# Machine-learning estimates (not first-principles results)

At the ML-r2SCAN level, intermetallic MnPd9Nb2 (P4/mmm, No. 123) shows a reflectance at a wavelength of 450 nm of 63 %.
At the ML-r2SCAN level, hafnium scandium niobium oxide (Hf3Sc6Nb4O8) (P4/mmm, No. 123) shows a reflectance at a wavelength of 450 nm of 43 %.
At the ML-r2SCAN level, AlFe9Ge4C (P-421c, No. 114) shows a reflectance at a wavelength of 450 nm of 49 %.
At the ML-r2SCAN level, BaPdGa4 (Cmcm) shows a reflectance at a wavelength of 450 nm of 63 %.
At the ML-r2SCAN level, Sc6Zn4Cu7Rh (Cmmm) shows a reflectance at a wavelength of 450 nm of 47 %.
According to ML-r2SCAN, intermetallic LaNiPdZn (R3m, No. 160) has a reflectance at a wavelength of 450 nm of 53 %.
At the ML-r2SCAN level, intermetallic CuAu6Ga (P4/mmm, No. 123) shows a reflectance at a wavelength of 450 nm of 51 %.
According to ML-r2SCAN, Al4AuF (P4/mmm) has a reflectance at a wavelength of 450 nm of 51 %.